Learned estimates of DFT results for known or invented materials.

Compound & Space group & Theory & Result \\
\hline
ZnBiCl$_6$ & R$\bar{3}$, no. 148 & ML-DFT-r2SCAN & plasma frequency ω$_p$ 1.52 eV \\
W2Ga & Fddd & ML-r2SCAN, from the Fermi surface & mean free-carrier plasma frequency ω$_{pl}$ 4.14 eV \\
TiTa$_5$Nb$_2$ & I4/mmm, no. 139 & ML-DFT-r2SCAN & plasma frequency ω$_p$ 6.69 eV \\
Ca$_2$Ag$_4$InAl$_3$ & P$\bar{4}$m2, no. 115 & ML-DFT-r2SCAN & plasma frequency ω$_p$ 5.83 eV \\
ScNi$_6$Ga$_6$ & Immm, no. 71 & ML-DFT-r2SCAN & plasma frequency ω$_p$ 3.52 eV \\
SrCo$_4$PdPt$_{10}$Rh$_4$ & C222, no. 21 & ML-DFT-r2SCAN & plasma frequency ω$_p$ 3.70 eV \\
BiRh$_3$ & I4/mmm, no. 139 & ML-DFT-r2SCAN & plasma frequency ω$_p$ 3.71 eV \\
Y$_2$Al$_2$Ga$_2$FeOs & Pmm2, no. 25 & ML-DFT-r2SCAN & plasma frequency ω$_p$ 2.13 eV \\
CsIrCl6 & R-3m & ML-r2SCAN+rVV10 & plasma frequency ω$_p$ 0.96 eV \\
TaNb$_2$Sn & I4/m, no. 87 & ML-DFT-r2SCAN & plasma frequency ω$_p$ 3.19 eV \\
Ba$_3$BiO$_6$ & R$\bar{3}$, no. 148 & ML-DFT-r2SCAN & plasma frequency ω$_p$ 0.75 eV \\
YCo$_4$In$_6$ & I$\bar{4}$2m, no. 121 & ML-DFT-r2SCAN & plasma frequency ω$_p$ 1.35 eV \\
Pd$_2$AgAs & Cmcm, no. 63 & ML-DFT-r2SCAN & plasma frequency ω$_p$ 4.46 eV \\
Sr2Mg4GaSn3 & P-4m2 & ML-DFT-r2SCAN & plasma frequency ω$_p$ 3.88 eV \\
Mg$_6$CoAg$_2$ & P$\bar{3}$m1, no. 164 & ML-DFT-r2SCAN & plasma frequency ω$_p$ 5.07 eV \\
Zn9Ga2Ge & P4/mmm & ML-DFT-r2SCAN & plasma frequency ω$_p$ 9.60 eV \\
Ca3ZrVFe2Ge9 & P-31m & ML-DFT-r2SCAN & plasma frequency ω$_p$ 1.84 eV \\
Y2Ni4IrGe3 & P-4m2 & ML-DFT-r2SCAN & plasma frequency ω$_p$ 3.74 eV \\
MgCuRuP$_2$ & I$\bar{4}$m2, no. 119 & ML-DFT-r2SCAN & plasma frequency ω$_p$ 3.95 eV \\
Sc$_2$Zr$_2$C$_3$ & C2/m, no. 12 & ML-DFT-r2SCAN & unscreened plasma frequency ω$_p$ from the r²SCAN functional 2.71 eV \\
Yb$_5$Al$_2$Cr$_2$Ni$_{12}$Sb$_3$ & R$\bar{3}$m, no. 166 & ML-DFT-r2SCAN & plasma frequency ω$_p$ 1.64 eV \\
Ir$_2$Ru$_{13}$W$_5$ & P$\bar{6}$2m, no. 189 & ML-DFT-r2SCAN & unscreened plasma frequency ω$_p$ from the r²SCAN functional 4.55 eV \\
Y$_4$RhSe$_2$S & P2/m, no. 10 & ML-DFT-r2SCAN & plasma frequency ω$_p$ 2.87 eV \\
TiCr$_6$Te$_{16}$Pt & Pnnm, no. 58 & ML-r2SCAN+rVV10 & plasma frequency ω$_p$ 1.72 eV \\